All values below are estimates from a machine-learned model of what the named method would give, not calculations or measurements. Some random noise has been added.

Based on ML-predicted DFT-HSE06, the pair binding energy (neutral defects, isolated defects minus complex) for the hafnium–carbon complex (Hf$_{\mathrm{In}}$–C$_{\mathrm{i}}$) in zinc-blende indium phosphide is estimated at 2.1 eV.
For the Au(111)/CoSi(110) interface after the addition of 2.5e14 atoms/cm² of Ti (remark: this method has passed no lab check, and failed one on pairs that react), we find the ML-predicted r2SCAN+rVV10 relaxed work of separation (cost per unit area of detaching the film, with the impurity on the more favourable face) to be 2.9 J m⁻².
Turning to MgF2(110) coated with NiAl(110), with 11.4 atoms of F per square nanometre at the boundary (remark: this method failed a lab check: a work of adhesion's change between two substrates), the ML-predicted r2SCAN+rVV10 work of separation after relaxation amounts to 0.7 J m⁻².
Property: separation energy per unit area (after relaxation, impurity kept on the side that minimizes the energy); system: the AgMg(110)-on-Si-terminated Ti3SiC2(0001) interface carrying 0.50 ML of F (remark: not checked against measurements); ML-predicted DFT-r2SCAN value: 0.13 J m⁻².
Within the ML-predicted DFT-HSE06 approximation, the binding energy of the complex (energy cost of separating the pair) for neutral defects for a defect pair of interstitial iron and interstitial cobalt in HfSiO4 (I4_1/amd) takes the value 0.5 eV.
The table lists the ML-predicted DFT-HSE06 binding energy (neutral defects, isolated defects minus complex) for V_{Ge}–Mg_{Ge} in zinc-blende Si0.5Ge0.5 (chemically ordered alloy) as about 2.3 eV.
For the Eb (positive means attraction) for neutral pair from neutral constituents of the Mg(Ge)–In(Ge) center in α-Ge, ML-predicted DFT-HSE06 yields 0.54 eV.
This section concerns an extra vanadium atom between lattice sites bound to a vacancy with two As on neighbouring lattice sites in α-Ge (remark: all defects neutral), whose stepwise interstitial binding energy in ML-predicted DFT-HSE06 is 3.18 eV.
For Ir(111) on MoB2(01-12) with 8.1e14 atoms/cm² of Cl where the two meet (remark: this method has passed no lab check, and failed one on pairs that react), the ML-predicted r2SCAN+rVV10 separation energy per unit area (after relaxation, impurity kept on the side that minimizes the energy) is 0.7 J m⁻².
According to ML-predicted DFT-HSE06, the pair binding energy (neutral defects, energy released on pairing) for interstitial Fe next to interstitial Hf in diamond cubic Si (Fd-3m) equals 1.5 eV.
If you need the minimum segregation energy (interface minus semiconductor interior, at the most favourable site) for the Sb/Si(110) heterointerface hosting a single Fe interstitial (remark: an idealized interface), ML-predicted DFT-r2SCAN gives -0.48 eV.
Going by ML-predicted DFT-HSE06, the association energy (neutral pair from neutral constituents, positive means attraction) for an interstitial Cl atom next to S-site Bi in molybdenite (MoS2) (P6_3/mmc) should be about 0.26 eV.
For the pair binding energy for neutral defects (energy cost of separating the pair) for the (C(i) + Pt(i)) complex in zinc blende Si0.5Ge0.5 (compositionally ordered alloy), the ML-predicted DFT-HSE06 value is 1.2 eV.
For an overlayer of Bi(0001) on rutile-type SiO2(110) with H at a dose of 7.1e14 cm^-2 at the buried interface (remark: this method failed a lab check: a work of adhesion's change between two substrates), ML-predicted r2SCAN+rVV10 gives the film-substrate work of separation (including relaxation, with the impurity remaining on the surface where it is more stable) as 0.4 J m⁻².
In the case of interstitial Ag placed at the TaS2-on-Si(100) interface (remark: an idealized interface), the minimum segregation energy (interface minus semiconductor interior, at the most favourable site) from ML-predicted DFT-r2SCAN is -2.4 eV.
The interstitial detachment energy (cost of moving the added interstitial far from the cluster, all species neutral) for a vacant site bordered by one Ge in substitutional positions in diamond cubic silicon (Fd-3m) after capturing the Na_i defect, according to ML-predicted DFT-HSE06, is 2.7 eV.
Question: For a vacancy of O next to interstitial Au in β-Ga2O3 (C2/m), what is the pairing energy (positive means attraction) for neutral defects in ML-predicted DFT-HSE06? Answer: 4.5 eV.
The pair binding energy (neutral defects, > 0 is attractive) obtained with ML-predicted DFT-HSE06 for a pair made of calcium-site lanthanum and calcium-site nickel in cubic CaF2 (calcium fluoride) (Fm-3m) is 1.3 eV.
